Estimated by a model fitted to DFT

ML-estimated HSE06 predicts that the Coᵢ–N_O complex in monoclinic HfO₂ in #14 (remark: shallow levels aren't counted) has an acceptor ionization energy (0/−) of 4.47 eV. surrogate HSE06 gives the Hᵢ–Pd_C complex in 4H-SiC an E_bind for Fermi energy at mid-gap (energy cost of separating the pair) of 1.52 eV. surrogate HSE06 predicts that the Kᵢ–Nb_Al complex in theta-Al₂O₃ (remark: shallow levels aren't counted) has an acceptor ionization energy (0/−) of 6.36 eV. ML-predicted HSE06 predicts that the Mn_In–Hf_In complex in bixbyite In₂O₃ in #206 has an E_bind for neutral pair from neutral constituents (energy cost of separating the pair) of 0.12 eV.